Learned estimates of DFT results (not simulated directly).

InAlAs2(110) with a ScPd3 overlayer
functional: ML-r2SCAN with HSE06 band edges
remark: this method failed a lab check
barrier height ΦBp: 0.86 eV

Zr3Si2 on AlGaN2(000-1)
functional: ML-r2SCAN with HSE06 band edges
remark: this method failed a lab check
barrier height ΦBp: 2.58 eV

Pt2Sn3 on AlN(10-10)
functional: ML-r2SCAN with HSE06 band edges
remark: this method failed a lab check
barrier height ΦBp: 2.73 eV

Ga2AsSb(001) with a HfIr3 overlayer
functional: ML-r2SCAN with HSE06 band edges
remark: this method failed a lab check
barrier height ΦBp: 0.24 eV

AlN(000-1) with a MgY overlayer
functional: ML-r2SCAN with HSE06 band edges
remark: this method failed a lab check
barrier height ΦBp: 3.79 eV

ZnS(001) with a HfB2 overlayer
functional: ML-r2SCAN with HSE06 band edges
remark: this method failed a lab check
barrier height ΦBp: 2.37 eV

LaNi3 on Si(001)
functional: ML-r2SCAN with HSE06 band edges
remark: this method failed a lab check
barrier height ΦBp: 0.78 eV

Er5Ga3 on InAs(110)
functional: ML-r2SCAN with HSE06 band edges
remark: this method failed a lab check; 4f levels left out
barrier height ΦBp: 0.84 eV

ZrVSi on InP(110)
functional: ML-r2SCAN with HSE06 band edges
remark: this method failed a lab check
barrier height ΦBp: 1.07 eV

Ni3Ge on c-BN(110)
functional: ML-r2SCAN with HSE06 band edges
remark: this method failed a lab check
barrier height ΦBp: 2.89 eV

ZnO(10-10) with a ScCu overlayer
functional: ML-r2SCAN with HSE06 band edges
remark: this method failed a lab check
barrier height ΦBp: 2.77 eV

HfH2 on AlGaN2(0001)
functional: ML-r2SCAN with HSE06 band edges
remark: this method failed a lab check
barrier height ΦBp: 3.13 eV

IrSn on Si(111), with segregated B
functional: ML-r2SCAN with HSE06 band edges
remark: this method failed a lab check
barrier height ΦBp: 0.31 eV

AlN(0001) with a CoGa3 overlayer
functional: ML-r2SCAN with HSE06 band edges
remark: this method failed a lab check
barrier height ΦBp: 3.22 eV

SiGe(100) with a TaIr overlayer
functional: ML-r2SCAN with HSE06 band edges
remark: this method failed a lab check
barrier height ΦBp: 0.35 eV

YGa on SiGe(110)
functional: ML-r2SCAN with HSE06 band edges
remark: this method failed a lab check
barrier height ΦBp: 0.42 eV